Learned estimates of DFT results for real and hypothetical materials (not first-principles results).

| Formula | Symmetry | Method | SOC-induced conduction-band spin splitting [meV] |
|---|---|---|---|
| Ag2KTl3F12 | I-4, #82 | ML-r²SCAN+SOC | 0.0 |
| C8H5LiO4 | P21/c, #14 | ML-r²SCAN+SOC | 0.0 |